Estimates for ideal, clean interfaces

1. P63/mmc Tm(10-11) on P63/mmc MoS2(0001): ML-estimated r2SCAN+rVV10 (remark: this method failed a lab check: work of separation) work of separation 2 J/m²
2. YbHg(110) (Pm3̄m)/CuAl(112̄) (C2/m) interface: ML-estimated r2SCAN+rVV10 work of separation 2.48 J/m²
3. W(100) (Im3̄m)/SnSe(010) (Cmcm) interface: ML-estimated r2SCAN+rVV10 (remark: this method failed a lab check: work of separation) work of separation 2.84 J/m²
4. CaSnO₃(101̄4) (R3̄)/YScO₃(001) (Pnma) interface: ML-estimated r2SCAN+rVV10 work of separation 2.46 J/m²